Machine-learning estimates, not calculations

compound  system  theory  binding energy associated with As_Y(+2) + Mn_Y(-1) → As_Y–Mn_Y(+1) [eV]
cubic Y2O3  complex of As in place of one Y atom and a Mn_Y substitution  ML-estimated HSE06  1.02